Rough figures, taken from calculations and perturbed at random

1. MgO in Fm-3m, Cr_i^+1, rock-salt, unpaired electrons: 5: approximate r2SCAN rate-limiting migration barrier (in all three dimensions) 0.5 eV
2. HfSiO4, interstitial Sb in charge state +3, zircon-type: approximate r2SCAN kinetic barrier to long-range diffusion (along [0 0 1]) 1.53 eV
3. InGaZnO4, La on interstitial sites in charge state +3, ordered crystalline: approximate HSE06 (remark: In r2SCAN another form that isn't compact lies up to 0.5 eV below the one that the barrier counts from) migration barrier (along [0 1 0]) 2.06 eV
4. GaP in F-43m, Si migration by the interstitial mechanism, zinc-blende, charge +2: approximate r2SCAN migration energy (in all three dimensions) 1.46 eV
5. ZnO in P63mc, interstitial Fe atom in the +2 charge state, wurtzite, unpaired electrons: 4: approximate r2SCAN long-range migration barrier (within the (0 0 1) plane) 0.05 eV
6. polar orthorhombic HfO2, interstitial Fe with charge 0, unpaired electrons: 2: approximate r2SCAN hopping barrier for long-range diffusion (along [0 0 1]) 1.82 eV
7. In2O3, Zn_i, q = +2, bixbyite: approximate HSE06 migration energy (in all three dimensions) 0.39 eV
8. LiTaO3, La_int in the +3 charge state, rhombohedral: approximate r2SCAN kinetic barrier to long-range diffusion (within the (0 0 1) plane) 4.87 eV
9. hexagonal La2O3, Mo interstitial with charge +2: approximate r2SCAN (remark: The lowest form's or the saddle's largest moves, in the smaller cell and then in HSE06, add up to over 0.8 Å, so HSE06's value is less sure; If the spin changes on the way, to 2 unpaired electrons, the barrier in r2SCAN could be as low as 2.43 eV; If the spin changes on the way, to 2 unpaired electrons, the barrier in HSE06 could be as low as 2.43 eV) long-range migration barrier (within the (0 0 1) plane) 3.34 eV
10. bulk 2H-MoS2, Zr in interstitial configuration in charge state +2, unpaired electrons: 2: approximate HSE06 (remark: r2SCAN's barrier changed by -0.22 eV from the smaller supercell to the larger, so it may not be converged in the cell's size; The lowest form's or the saddle's largest moves, in the smaller cell and then in HSE06, add up to over 0.8 Å, so HSE06's value is less sure) activation energy for migration (within the (0 0 1) plane) 0.71 eV
11. Si3N4, diffusing Al interstitials in charge state +1, β-phase: approximate HSE06 migration barrier (along [0 0 1]) 0.39 eV
12. wurtzite AlN, +1 state of substitutional As on the N sublattice diffusing with a N vacancy: approximate HSE06 diffusion barrier (within the (0 0 1) plane) 5.26 eV
13. ZnS, -1 state of substitutional Al on the Zn sublattice diffusing with a Zn vacancy, zinc-blende: approximate r2SCAN migration barrier (in all three dimensions) 1.11 eV
14. CdTe in F-43m, substitutional Si on the Cd sublattice diffusing with a Cd vacancy in the 0 charge state, zinc-blende: approximate r2SCAN migration energy (in all three dimensions) 2.35 eV
15. BN, Br on interstitial sites with charge -1, hexagonal: approximate r2SCAN migration barrier (within the (0 0 1) plane) 0.23 eV
16. AlAs in F-43m, Si migration by the interstitial mechanism, zinc-blende, charge 0: approximate r2SCAN (remark: At the highest saddle the closed shell isn't the lowest electronic state; If the spin changes on the way, to 2 unpaired electrons, the barrier in r2SCAN could be as low as 0.52 eV) long-range migration barrier (in all three dimensions) 0.62 eV
17. Mo, In on Mo moving with a neighbouring V_Mo, bcc: approximate r2SCAN migration barrier (in all three dimensions) 1.17 eV
18. GaAs in F-43m, interstitial K atoms in charge state +1, zinc-blende: approximate r2SCAN migration enthalpy (in all three dimensions) 1.34 eV
19. C in Fd-3m, W(i), q = 0, diamond-cubic: approximate r2SCAN migration barrier (in all three dimensions) 4.22 eV
20. TiSi2, B_Si bound to a nearest-neighbour Si vacancy, C54: approximate r2SCAN kinetic barrier to long-range diffusion (along [1 1 0]) 1.07 eV
21. Sc2O3 in Ia-3, Ti migration by the interstitial mechanism, bixbyite, charge +4: approximate r2SCAN (remark: r2SCAN's barrier changed by -0.44 eV from the smaller supercell to the larger, so it may not be converged in the cell's size; In r2SCAN a form with the displaced host atom further from the guest, or the host further rearranged, lies up to 0.1 eV below the lowest compact form) diffusion barrier (in all three dimensions) 2.02 eV
22. ZnTe in F-43m, -2 state of diffusing S interstitials, zinc-blende: approximate r2SCAN migration energy (in all three dimensions) 1.07 eV
23. Ag in Fm-3m, vacancy-mediated W diffusion, fcc, on Ag's site, paired with a vacancy of Ag: approximate r2SCAN (remark: The lowest form has the vacancy as far from the guest as the definition allows, so they may repel, and be kept together only by the definition) migration barrier (in all three dimensions) 1.25 eV